Compound  Symmetry  Method  Electron effective mass m* [m_0]
Sr₃CaScInS₁₁  P1  ML-DFT-r2SCAN  0.94
AgTiRhO₄  Ibam  ML-DFT-r2SCAN  1.22
NaAlCdHgSe₄  P1̄  ML-r2SCAN+rVV10  0.196
LaYMnO4  C2/m  ML-DFT-r2SCAN  0.89
Rb₂CaCd₂Te₄  C2/m  ML-r2SCAN+rVV10  0.29
Nb₃SI₆Br  C2/c  ML-r2SCAN+rVV10  2.66
Ba₂MoO₄  Pbca  ML-r2SCAN+U  2.18
Ba4SnS5  Cmcm  ML-r2SCAN+rVV10  0.52
SrB₂O₄  Pccn  ML-DFT-r2SCAN  0.54
Rb2NbSF5  I4mm  ML-r2SCAN+rVV10  13.2
Ni₂OGaF₆  C2/m  ML-DFT-r2SCAN  18.6
CsNb4F11  Pmma  ML-r2SCAN+rVV10  6.3